Formula & Method & Remark & Electron barrier [eV] \\
\hline
Ag (110)/1L-ZrSe₂ & ML-r²SCAN+rVV10 with HSE06 band edges & this method failed a lab check & 0.22 \\
Cu (110)/1L-GeSe & ML-r²SCAN+rVV10 with HSE06 band edges & this method failed a lab check & 0.86 \\
monolayer BiOBr on Ti3C2Cl2 & ML-r²SCAN+rVV10 with HSE06 band edges & this method failed a lab check & -0.15 \\
monolayer PbI2 on Ga(010) & ML-r²SCAN+rVV10 with HSE06 band edges & this method failed a lab check & -0.01 \\
monolayer PtS2 on Ti(0001) & ML-r²SCAN+rVV10 with HSE06 band edges & this method failed a lab check & 1.95 \\
Nb₂CS₂/1L-PdS₂ & ML-r²SCAN+rVV10 with HSE06 band edges & this method failed a lab check & 1.51 \\
PtTe/1L-WSSe (Se side down) & ML-r²SCAN+rVV10 with HSE06 band edges & this method failed a lab check & 1.44 \\
Hf (0001)/1L-GaSe & ML-r²SCAN+rVV10 with HSE06 band edges & this method failed a lab check & 1.60 \\
W (110)/1L-SnSe₂ & ML-r²SCAN+rVV10 with HSE06 band edges & this method failed a lab check & 0.50 \\
Ir (100)/1L-InSe & ML-r²SCAN+rVV10 with HSE06 band edges & this method failed a lab check & 0.75 \\
monolayer α-In2Se3 (octahedral In down) on TiN(110) & ML-r²SCAN+rVV10 with HSE06 band edges & this method failed a lab check & -0.15 \\
Pb (100)/1L-GeS & ML-r²SCAN+rVV10 with HSE06 band edges & this method failed a lab check & 0.88 \\
ZrN (100)/1L-PdS₂ & ML-r²SCAN+rVV10 with HSE06 band edges & this method failed a lab check & 0.86 \\
Au (111)/1L-α-In₂Se₃ (tetrahedral In down) & ML-r²SCAN+rVV10 with HSE06 band edges & this method failed a lab check & 0.56 \\
ZrTe₂/1L-ZrNCl & ML-r²SCAN+rVV10 with HSE06 band edges & this method failed a lab check & 0.40 \\
AuAl₂ (111)/1L-PtTe₂ & ML-r²SCAN+rVV10 with HSE06 band edges & this method failed a lab check & 0.79 \\
graphite/1L-GeSe & ML-r²SCAN+rVV10 with HSE06 band edges & this method failed a lab check & 1.40 \\
IrTe₂/1L-HfSe₂ & ML-r²SCAN+rVV10 with HSE06 band edges & this method failed a lab check & 0.30 \\
Au (111)/1L-PbI₂ & ML-r²SCAN+rVV10 with HSE06 band edges & this method failed a lab check & 0.28 \\
TaS₂/1L-Bi₂Se₃ & ML-r²SCAN+rVV10 with HSE06 band edges & this method failed a lab check & 0.47 \\
Ta (111)/1L-SnO & ML-r²SCAN+rVV10 with HSE06 band edges & this method failed a lab check & 1.83 \\
Cd (101̄0)/1L-PtSe₂ & ML-r²SCAN+rVV10 with HSE06 band edges & this method failed a lab check & 0.68 \\
Ru (101̄1)/1L-arsenene & ML-r²SCAN+rVV10 with HSE06 band edges & this method failed a lab check & 0.92 \\
Ag (110)/1L-PdSe₂ & ML-r²SCAN+rVV10 with HSE06 band edges & this method failed a lab check & 0.69 \\